Source of all values: a machine-learned model estimating the named method's output, not calculations or measurements. Some random noise has been added.

If surrogate r2SCAN is used for the Ru interstitial located at the SiGe(001)/amorphous HfO1.22N0.52 boundary (remark: an idealized interface; a learned potential made the glass), the resulting segregation energy (minimum dopant energy over interface sites minus its energy within the semiconductor) is -1.2 eV.
Surrogate HSE06 | Si containing Hf substituting for Si and one In atom in place of a host Si atom as nearest neighbours | complex binding energy (sum of the two neutral formation energies minus that of the neutral pair) | 0.92 eV
For reference, the surrogate r2SCAN segregation energy (final minus initial energy as the dopant leaves the semiconductor interior for the best interface site) for a single Mo interstitial at the Si(111) face beneath a layer of Mo3Ge (A15) (remark: an idealized interface) is -3.1 eV.
For Sb occupying one Si site adjacent to Hf on the Si sublattice in ZrSiO4, the pair dissociation energy (energy needed to split the neutral pair into isolated neutral defects) expected from surrogate HSE06 is 0.1 eV.
Surrogate HSE06 defect-defect binding energy for one Cr atom in an interstitial position and S substituting for N side by side in wurtzite GaN (remark: all defects neutral): about 0.9 eV.
Evaluating the energy of segregation (dopant at the optimal interface site minus dopant in the semiconductor) for a substitutional Bi atom at the junction of Zn and Si(111) (remark: an idealized interface) with surrogate r2SCAN gives -1.68 eV.
Property: segregation energy (best interface site versus semiconductor bulk, negative values favour pile-up); system: an interface between Hf (hcp) and Si(001) containing an interstitial Ti atom (remark: an idealized interface); surrogate r2SCAN value: -1.24 eV.
For an extra Sc atom between lattice sites at the interface that Ge(110) forms with C49-TiSi2 (C49) (remark: an idealized interface), the segregation energy per atom (most stable interface position minus a position inside the semiconductor) at the surrogate r2SCAN level of theory is -2.3 eV.
The predicted pair dissociation energy (energy needed to split the neutral pair into isolated neutral defects) for Bi at a site normally held by O as a nearest neighbour of the Ti interstitial in anatase TiO2, using surrogate HSE06, is about 1.6 eV.
